Machine-learning estimates, not calculations

Ba(110)/CaMoO4(112); ML-estimated r2SCAN+rVV10 (remark: this method failed a lab check: a work of adhesion's change between two substrates); W_sep: 1.29 J/m^2
film of L12 NbRh3(110) on tetragonal Cu2S(100); ML-estimated r2SCAN+rVV10 (remark: this method failed a lab check: work of separation); W_sep: 2.48 J/m^2
P-6m2 TaN(10-11) on I4/mmm NbPd3(101); ML-estimated r2SCAN+rVV10; W_sep: 4.43 J/m^2
film of rhombohedral Bi2Te2Se(0001) on tetragonal Dy2O2Te(101); ML-estimated r2SCAN+rVV10; W_sep: 0.39 J/m^2
film of rhombohedral Bi4Se3(0001) on orthorhombic Ca3VN3(010); ML-estimated r2SCAN+rVV10 (remark: this method failed a lab check: work of separation); W_sep: 0.74 J/m^2
Im-3m W(111) on P42/n Ag4SiO4(101); ML-estimated r2SCAN+rVV10 (remark: this method failed a lab check: work of separation); W_sep: 3.58 J/m^2
film of cubic NbC(100) on rhombohedral BaSnF6(01-12); ML-estimated r2SCAN+rVV10 (remark: this method failed a lab check: work of separation); W_sep: 0.74 J/m^2
film of rhombohedral La4Ti3O12(10-14) on monoclinic Ag2ZnSiO4(010); ML-estimated r2SCAN+rVV10; W_sep: 1.28 J/m^2